Provenance: each value below was estimated by a machine-learned model emulating the named method, and none was calculated or measured. Some random noise has been added.

The predicted association energy (energy released on pairing, with all species neutral) for a single Nb interstitial and an extra Mo atom between lattice sites in adjacent positions in the Ge lattice, using surrogate HSE06, is 2.0 eV.
Method: surrogate r2SCAN; property: relaxed interfacial work of separation; structure: Cu(111) deposited over C impurities at 8.4e14 cm⁻² on TiSi-ended Mn5Si3-type Ti5Si3(0001) (remark: not checked against measurements); value: 2.2 J/m².
With the surrogate r2SCAN+rVV10 functional, the relaxed work of separation for Ag(001)/scheelite-type HfGeO4(001) with 4.3 atoms/nm² of Mg between film and substrate (remark: this method failed a lab check: a work of adhesion's change between two substrates) works out to about 1.2 J/m².
The surrogate r2SCAN+rVV10 functional places the relaxed work of adhesion for the W(110)/rock salt-type NbN(110) boundary decorated with 1/2 ML of O (remark: this method has passed no lab check, and failed one on pairs that react) at 2.31 J/m².
Going by surrogate r2SCAN, the interfacial work of separation (both surfaces relaxed, impurity retained by the one that binds it more strongly) for TaN-ended Ta2N(10-11) (ε-Fe2N structure) covered first with Al impurities at 9.9e14 cm⁻² and then with Au(001) (remark: not checked against measurements) should be about 2.2 J/m2.
Next is the defect in Si made by adding the H interstitial to a vacancy with two In on neighbouring lattice sites, where surrogate HSE06 puts the capture energy (drop in energy on adding one neutral interstitial to the neutral cluster) at 2.5 eV.
For reference, the surrogate HSE06 neutral binding energy (referenced to the two isolated neutral defects, positive if pairing is favoured) for the nearest-neighbour pair of a single C atom replacing As and one Hf atom in an interstitial position in In0.5Ga0.5As, with In and Ga in alternate (001) planes (the real alloy is mostly random) is 1.5 eV.
What does surrogate HSE06 give for the neutral complex binding energy of P on the Mo sublattice next to an adsorbed Cr atom in monolayer MoSe2? 3.90 eV.
Based on surrogate r2SCAN, the best-site segregation energy (interface minus semiconductor interior) for Al on the Si sublattice sitting between the HfRh3 (relaxed from COD 1537856) film and the Si(111) surface (remark: an idealized interface) is estimated at -1.3 eV.
At the surrogate r2SCAN+rVV10 level, the relaxed adhesion energy (work per area to split the interface, minimized over which surface keeps the impurity) for Rh(111) bonded to rutile-type TiO2(110) with C at 13.1 atoms per nm² in between (remark: this method failed a lab check: a work of adhesion's change between two substrates) is 1.00 J/m².
The surrogate r2SCAN+rVV10 result for the work of separation after relaxation of Cu(001)/TiN(001) (rock salt structure) with B at a dose of 2.5e14 cm^-2 between film and substrate (remark: this method has passed no lab check, and failed one on pairs that react) is about 2.49 J/m2.
Estimated defect-defect binding energy for the C_Si substitutional defect as a nearest neighbour of an extra Au atom between lattice sites in HfSiO4 (I41/amd) (remark: all defects neutral) (surrogate HSE06): 2.1 eV.
Entry for Na at an interstitial site at the interface between Ti3Pt5 and Si(110) (remark: an idealized interface): surrogate r2SCAN segregation energy (best interface site versus semiconductor bulk, negative values favour pile-up) = -1.8 eV.
